Formula  Symmetry  System  Method  Remark  Result
P42/mnm CrO2(110) on I41/amd YPO4(100)  -  -  ML-r²SCAN+rVV10  this method failed a lab check  work per unit area to separate the interface into two free surfaces 1.06 J/m^2
K2Li2CeO4  C2/m  -  ML-r²SCANh  -  estimated band gap 3.73 eV
a-Al0.37Si0.36La0.27Ox  -  -  ML-r2SCAN meta-GGA  a learned potential made the glass  estimated gap with tail states 4.36 eV
1L PtTe2 in contact with NbS2  -  -  ML-r²SCAN+rVV10  -  ideal work of separation (unrelaxed) 0.40 J/m^2
LiBeP  P4/nmm  O_P defect  ML-r²SCAN with HSE06 band edges  further charges may be stable  acceptor ionization energy (-1/0) 1.75 eV
monolayer SnSe2 on Cu(111)  -  -  ML-r²SCAN+rVV10  -  ideal work of separation (unrelaxed) 1.80 J/m^2
Mo2Ge3Nb  P4mm  -  ML-r2SCAN meta-GGA  -  shear modulus 115 GPa
TcNi3/HfO2 stack  -  -  ML-r2SCAN meta-GGA  a learned potential made the glass  work of separation W_sep without relaxation 1.97 J/m^2
amorphous Al66Ti29La5 oxide  -  -  ML-r2SCAN meta-GGA  a learned potential made the glass  ε(0) 14.2
ordered ScIn1.5Al1.5O6(11-20) slab  P312  -  ML-r2SCAN meta-GGA  -  surface energy γ 1.64 J/m^2
a-Te0.71Ge0.13As0.12Sb0.04  -  -  ML-r²SCAN with HSE06's shift  a learned potential made the glass; this method failed a lab check  estimated Tauc optical gap 0.61 eV
Hf6IrGa2(101) slab  Cmcm  -  ML-r2SCAN meta-GGA  -  work function Φ 3.99 eV
La4N2Se3  C2/c  Mg_La defect, in the growth that favours it most  ML-r²SCAN+rVV10 with HSE06 band edges  further charges may be stable  defect formation energy with EF halfway between the VBM and CBM 1.67 eV
TiMo3B4  Amm2  -  ML-r2SCAN meta-GGA  -  plasma energy 4.92 eV
AuSb2 contact to GaN(10-10)  -  -  ML-r²SCAN with HSE06 band edges  this method failed a lab check  n-type Schottky barrier height 1.03 eV
1L WS2 in contact with NbS2  -  -  ML-r²SCAN+rVV10  -  ideal work of separation (unrelaxed) 0.32 J/m^2
Li2BaTe2  P-3m1  -  ML-r²SCAN+rVV10  -  E_form -1.52 eV/atom
HfZr5Pa5Al  Cccm  -  ML-r2SCAN meta-GGA  -  estimated band gap 0.00 eV
BaZrTiSe4S  C2  -  ML-HSE06+D3  -  estimated band gap 0.87 eV
Cs2Ba2NpO6  C2/m  -  ML-r²SCAN and HSE06  -  static k value 12.2
NaLa(SO4)2  P21/m  at 300 K  ML-r2SCAN meta-GGA  -  isotopically pure lattice thermal conductivity 1.31 W m⁻¹ K⁻¹
Sc8GaRuRh  Imm2  neutral Ga vacancy, Ga-rich  ML-r2SCAN meta-GGA  -  E_f 2.99 eV
Pb4Sn11WTe16(100) slab  I4/mmm  -  ML-r²SCAN+rVV10  -  surface energy γ 0.34 J/m^2
Mn9H10N4O4  P-1  -  ML-r²SCAN+rVV10  -  hole effective mass mp* 5.0 m_0
Ni4In2RhSbO12  R3  -  ML-r2SCAN meta-GGA  -  plasma energy 0.87 eV
Rh7Co2(01-11) slab  P-3m1  -  ML-r²SCAN+rVV10  -  work function Φ 4.99 eV
a-Ta0.5Si0.28Zr0.22Ox  -  -  ML-r2SCAN meta-GGA  a learned potential made the glass  ε(0) 13.1
Hf6Pd5Sb  Immm  -  ML-r2SCAN meta-GGA  -  estimated band gap 0.00 eV
Zr7GeO16  P1  Al_Ge defect  ML-HSE06 hybrid DFT  further charges may be stable  acceptor ionization energy (-1/0) 0.88 eV
crystalline MoTiN2 on amorphous Al2O3  -  -  ML-r2SCAN meta-GGA  a learned potential made the glass; this method failed a lab check  metal gate effective work function 3.54 eV
α-CaF2  -  Li_Ca defect  ML-r²SCAN with HSE06 band edges  further charges may be stable  acceptor ionization energy (-1/0) 2.35 eV
SnC(10-11) slab  R32  -  ML-RPBE  -  Ead of H using RPBE -0.62 eV